# A fitted model's guesses (not calculations)

formula & space group & system & method & remark & result \\
\hline
BAs & F-43m & Si on B's site & ML-r²SCAN with HSE06 band edges & further charges may be stable & transition level ε(1+/0) measured from the VBM 1.79 eV \\
Al$_{3}$Se & #166 & - & ML-PBEsol & - & rigidity modulus 28.6 GPa \\